Estimates for ideal, clean interfaces

a LaZn(110)/Ca$_3$VN$_3$(100) stack was studied in ML-r2SCAN+rVV10 (remark: this method failed a lab check: work of separation), where its work of separation equals 1.2 J/m².